Within ML-r²SCANh, of the electrons alone, at long wavelengths, CdHg₃O₄ in I-42m, no. 121 is found to have a RI of 2.77.